# Neural-network predictions for known or invented materials

[ML-GGA-PBEsol] triclinic Ti5V4PdC7 (P1): resistivity at 300 K = 61 μΩ cm
[ML-r²SCAN] tetragonal Pr3Si9Ag2Os4 (P-42m): resistivity at 300 K = 80 μΩ cm
[ML-r²SCAN] cubic LuNb2 (Fd-3m): resistivity at 300 K = 61 μΩ cm
[ML-r²SCAN] monoclinic TbRu3B2 (P2_1): resistivity at 300 K = 75 μΩ cm
[ML-r²SCAN] orthorhombic Sc4Sb3O (Cmmm): resistivity at 300 K = 38.6 μΩ cm
[ML-r²SCAN] orthorhombic Y2AgAl3 (Fmmm): resistivity at 300 K = 31.1 μΩ cm
[ML-GGA-PBEsol] monoclinic Tl2U3Te6 (C2/m): resistivity at 300 K = 180 μΩ cm
[ML-r²SCAN] rhombohedral Y5Hf3N8 (R-3m): resistivity at 300 K = 13.5 μΩ cm